| Formula | Symmetry | Theory | Remark | Result |
|---|---|---|---|---|
| CaY<sub>2</sub>ZrP<sub>4</sub> | P2/m, monoclinic | ML-r2SCAN meta-GGA | - | elastic constant (C12) 42 GPa |
| Zr<sub>4</sub>TaC<sub>2</sub>Ga | P-6m2, hexagonal | ML-r2SCAN meta-GGA | - | cohesive energy 6.80 eV/atom |
| SnSb<sub>2</sub>O<sub>7</sub> | C222<sub>1</sub>, orthorhombic | ML-r2SCAN+rVV10 shifted to the HSE06 gap | - | direct absorption at 589 nm 0.0 per μm |
| glassy Hf<sub>26.9</sub>P<sub>5.5</sub>O<sub>67.6</sub> | - | ML-r2SCAN with HSE06's shift | a learned potential made the glass; this method failed a lab check | refractive index at 633 nm 1.975 |